Estimates from a network trained on simulations for possibly hypothetical materials (not first-principles results).

Within ML-r2SCAN, LaZrPd4P4 (space group P4/mmm) is found to have a visible light transmittance of a 10 nm film of 29 %.

BaSrLa2Fe2O8 (space group I4mm) was studied in ML-HSE06, where its optical anisotropy Δn equals 0.03.

BaPd2In3 (space group P6/mmm) was studied in ML-r2SCAN, where its energy of cohesion equals 3.5 eV per atom.

Ca2PtCu3Sn4 (space group P-4m2) was studied in ML-r2SCAN, where its density equals 7.4 g/cm3.